# Approximate values from a learned model for possibly hypothetical materials

With ML-r²SCAN, we obtain for Cs2MgFe(CN)6 (Fm-3m) an elastic constant C12 of 36 GPa.
Calculations on Dy1 I1 O4 Sc2 (P2₁) with ML-r²SCAN yield an elastic constant C12 of 65 GPa.
With ML-r²SCAN, we obtain for Ge1 Rh3 Y2 (R3̄m) an elastic constant C12 of 80 GPa.
With ML-r²SCAN, we obtain for Br1 Hg2 Sb3 (C2/c) an elastic constant C12 of 25 GPa.
Calculations on Mo4 Ta5 Zn1 (P4/mmm) with ML-r²SCAN yield an elastic constant C12 of 161 GPa.
With ML-r²SCAN, we obtain for Nb3Ir5 (Fmm2) an elastic constant C12 of 187 GPa.
Calculations on Mo3 Nb1 Ti2 (Cmmm) with ML-r²SCAN yield an elastic constant C12 of 156 GPa.
With ML-r²SCAN, we obtain for Co4 Ge4 Pt3 Sr2 Zn8 (Amm2) an elastic constant C12 of 68 GPa.